Rough figures, taken from calculations and perturbed at random

Q: What does approximate HSE06 hybrid DFT give for a fluorine–niobium defect pair (F_O–Nb_Hf) in m-HfO2?
A: The transition level ε(+1/+2) measured from the VBM is 3.61 eV.

Q: What does approximate HSE06 hybrid DFT give for a carbon–hafnium defect pair (C_O–Hf_Al) in α-Al2O3 (space group R-3c) (remark: C_O–Hf_Al(+4) may not be converged; the host may rearrange around C_O–Hf_Al(+4))?
A: The transition level ε(+3/+4) measured from the VBM is 1.79 eV.

Q: What does approximate HSE06 hybrid DFT give for Mg on Al's site next to a vacancy of Al in wurtzite AlN (space group P63mc) (remark: Mg_Al–v_Al can rearrange into a lower defect)?
A: The transition level ε(-3/-2) measured from the VBM is 3.17 eV.

Q: What does approximate HSE06 hybrid DFT give for interstitial O in monoclinic ZrO2 (space group P21/c)?
A: The transition level ε(0/+2) measured from the VBM is 0.87 eV.

Task: estimate the approximate HSE06 hybrid DFT result for a fluorine–lanthanum defect pair (F_O–La_Hf) in hafnium zirconium oxide HfZrO4 (space group Pc) (chemically ordered alloy) (remark: the host may rearrange around F_O–La_Hf(+2)).
Answer: transition level ε(+1/+2) measured from the VBM 0.49 eV